## Y4Pt3Ni (Pmm2)
ML-DFT-r2SCAN results
plasma frequency: 4.25 eV

## tetragonal CaPd5Au (P4/mmm)
ML-DFT-r2SCAN results
plasma frequency: 4.63 eV

## orthorhombic ZrTi4Mo3C8 (Ibam)
ML-DFT-r2SCAN results
plasma frequency: 3.19 eV

## NbCu4 (P63/mmc)
ML-DFT-r2SCAN results
plasma frequency: 4.32 eV

## monoclinic Lu5GeS5 (C2/m)
ML-r²SCAN, from the Fermi surface results
mean plasma frequency: 3.16 eV

## triclinic LaBa2Ag3 (P-1)
ML-DFT-r2SCAN results
plasma frequency: 2.13 eV

## MnCo3Cu12Pd16 (Pmm2)
ML-DFT-r2SCAN results
plasma frequency: 4.45 eV

## Mn5GeP2 (Immm)
ML-DFT-r2SCAN results
plasma frequency: 2.73 eV

## tetragonal Sr10RhRu4O20 (I4/m)
ML-r²SCAN, from the Fermi surface results
mean plasma frequency: 1.28 eV

## tetragonal La8In7CoNi6Au3 (P-42_1m)
ML-DFT-r2SCAN results
plasma frequency: 2.24 eV

## cubic Sr2ZnFeO6 (Fm-3m)
ML-r²SCAN+U results
plasma frequency: 2.53 eV

## hexagonal MgMnPdS3 (P-62m)
ML-DFT-r2SCAN results
plasma frequency: 2.38 eV

## hexagonal Hf3Au2In3 (P-62m)
ML-DFT-r2SCAN results
plasma frequency: 3.19 eV

## tetragonal HfTa2Mo2Ir2Pb (P4/nmm)
ML-DFT-r2SCAN results
plasma frequency: 3.30 eV

## tetragonal Ti2Co2NiAl5 (P4/mbm)
ML-DFT-r2SCAN results
plasma frequency: 2.28 eV

## PdIn4Ga (I41/amd)
ML-DFT-r2SCAN results
plasma frequency: 6.14 eV

## orthorhombic In3Ag4Bi2Au (Imm2)
ML-DFT-r2SCAN results
plasma frequency: 5.10 eV

## monoclinic Nb5Mo18Pd12S40 (P2/m)
ML-r²SCAN+rVV10 results
plasma frequency: 1.32 eV

## Y5Mn2Bi (I4/mcm)
ML-DFT-r2SCAN results
plasma frequency: 1.65 eV

## Ti6Cu3PN2 (Pmm2)
ML-DFT-r2SCAN results
plasma frequency: 2.48 eV

## monoclinic CuSb4Te4Pt7 (C2)
ML-DFT-r2SCAN results
plasma frequency: 3.13 eV

## orthorhombic TiMoSi (Pnma)
ML-DFT-r2SCAN results
plasma frequency: 3.07 eV

## orthorhombic La3Pt2In9 (Immm)
ML-DFT-r2SCAN results
plasma frequency: 3.03 eV

## tetragonal Sr5Mg (P4/mmm)
ML-DFT-r2SCAN results
plasma frequency: 3.05 eV